At the ML-r2SCAN+rVV10 level, monolayer GaSe/CuZn(110) shows a work of separation without relaxation of 0.35 J/m2.